ML estimates:

## C14H11ClO2(0 0 1) (space group #2)
ML-r2SCAN+rVV10 results
E_surf: 0.10 J/m^2